Estimates, from a fitted model

compound | ML-estimated band gap [eV]
MgNa2S4Sn: 2.85
Ba2Dy0.3Ho0.7NbCe0.018S6.04: 1.34
erbium hafnate [Fm-3m, no. 225]: 5.02
Ca2ZnO2Cu2Se2 [I4/mmm, no. 139]: 2.33
Ca4DyAl3O10: 6.36
LaV2BiO8: 2.62
Er2Se2O: 2.22
CdGeN2: 2.24
SrSb2V2O11 [Cm, no. 8]: 2.30
KTa2C3S10: 2.08
Cs3Sb1.4Bi0.6Cl9: 2.81
LiBaYSe3: 2.73
K3Li6TeIO7: 4.11
Sr2BiCrS5: 1.08
calcium dioxide: 5.22
Lu2CBr0.1Cl1.9: 1.18
Na2PdO2: 1.69
Cs2MgCuSe4: 1.43
SnBiS3: 1.00
CsInBr3 [I4/mmm, no. 139]: 2.25
ordered Mg0.25Cd0.75S: 2.98
Tb2.7B0.3In5O12: 3.66
K2CdCl4: 5.09
Ba2ZrTe4: 0.47